1. La5GaBi2 (space group Pbam): ML-r²SCAN+rVV10 bulk modulus 48.1 GPa
2. monolayer GaTe on Cd(0001): ML-r²SCAN+rVV10 with HSE06 band edges (remark: this method failed a lab check) electron barrier 0.36 eV
3. non-crystalline Ga0.58Zn0.42O1.29: ML-r²SCAN+rVV10 (remark: a learned potential made the glass) Young's modulus 99 GPa
4. a-Mo82Nb13W5: ML-r2SCAN (remark: a learned potential made the glass; the modulus is about 15% above a fully relaxed glass's) Young's modulus 162 GPa
5. TiMnCdAu4 (space group C2/m): ML-HSE06 estimated band gap 0.00 eV
6. CdTe (space group Fm-3m): ML-r2SCAN mean lattice thermal conductivity with one isotope of each element at 300 K by the Boltzmann equation in r2SCAN 1.66 W/(m K)
7. non-crystalline C96Y4 (mass density 3.218 g cm⁻³): ML-r²SCAN+rVV10 (remark: a learned potential made the glass) formation energy 0.57 eV/atom
8. rhodium in aluminum at 400 K: ML-r2SCAN free energy of segregation to grain boundaries -0.52 eV
9. Be6Cu2N (space group P2_1/c): ML-r2SCAN plasma frequency 4.39 eV
10. interface of Ge1−xSnx (x = 0.09375) with Al0.75Ga0.25As0.375P0.625, pseudomorphic on Ge(110): ML-HSE06 + SOC (remark: this method failed a lab check) electron barrier from the first layer into the second 0.14 eV
11. NH4(HF)7F (space group P2_1/c): ML-r²SCAN+rVV10 electron effective mass 0.63 electron masses
12. HfSi/GaN(000-1) interface: ML-r2SCAN interface energy 0.47 J/m²